Task: estimate the ML-r2SCAN+U and HSE06 result for Rb₃CaV₂F₉ (P3̄m1).
Answer: static ε_r 7

Q: What does ML-r²SCAN give for Cu₂InNdSe₄ (I4̄m2)?
A: The static ε_r is 19.

Q: What does ML-r2SCAN and r2SCAN+rVV10 give for Rb₂Cu₂SnTe₄ (C2/c)?
A: The static ε_r is 12.

Task: estimate the ML-r2SCAN and HSE06 result for EuHI (P4/nmm).
Answer: static ε_r 9

Task: estimate the ML-r2SCAN+U and HSE06 result for Sr₃VO₅ (P4/ncc).
Answer: static ε_r 14

Task: estimate the ML-r²SCAN result for Y15GaZr16O56 (R-3m).
Answer: static ε_r 29

Q: What does ML-r2SCAN and r2SCAN+rVV10 give for Na₂PbBr₄ (Cmmm)?
A: The static ε_r is 9.

Q: What does ML-r2SCAN+U and HSE06 give for Mn3Fe(AsO4)4 (Pm)?
A: The static ε_r is 10.

Q: What does ML-r2SCAN+rVV10 and HSE06 give for C₃H₉N₉O (P2₁)?
A: The static ε_r is 4.0.

Task: estimate the ML-r2SCAN+rVV10 result for Cs₂Ge₂Se₅ (I4̄2m).
Answer: static ε_r 7

Q: What does ML-r²SCAN give for yttrium nitride (P6₃mc)?
A: The static ε_r is 13.

Q: What does ML-r2SCANh give for Ga₃Bi₆SO₁₂ (R3m)?
A: The static ε_r is 25.

Q: What does ML-r²SCAN give for C₈H₇N₃O₃ (Cc)?
A: The static ε_r is 4.5.

Task: estimate the ML-r2SCAN and r2SCAN+rVV10 result for Sr6SbP3 (P21/m).
Answer: static ε_r 14

Task: estimate the ML-PBE0 result for Sb₂W₃O₁₂ (Ia3̄d).
Answer: static ε_r 18

Q: What does ML-r²SCAN give for Rb₂KReO₄ (I4̄)?
A: The static ε_r is 8.

Task: estimate the ML-r2SCAN and r2SCAN+rVV10 result for KCaAlTe₃ (Cmcm).
Answer: static ε_r 10

Task: estimate the ML-r2SCAN and PBEsol+U result for CaSc₂Se₄ (Fd3̄m).
Answer: static ε_r 15

Q: What does ML-r²SCAN give for Ca3SrON2 (P4/mmm)?
A: The static ε_r is 36.

Q: What does ML-r2SCAN and r2SCAN+rVV10 give for tetraarsenic tetrasulfide (C2/c)?
A: The static ε_r is 7.

Q: What does ML-r2SCAN+rVV10 give for HfMo₈O₂₆ (P1̄)?
A: The static ε_r is 42.

Q: What does ML-r2SCAN and r2SCAN+rVV10 give for Na4PbS4 (P1)?
A: The static ε_r is 8.

Q: What does ML-r2SCAN and r2SCAN+rVV10 give for ZrP₂S₇ (Fddd)?
A: The static ε_r is 8.

Task: estimate the ML-r²SCAN result for Bi3Al5S12 (Ia-3d).
Answer: static ε_r 44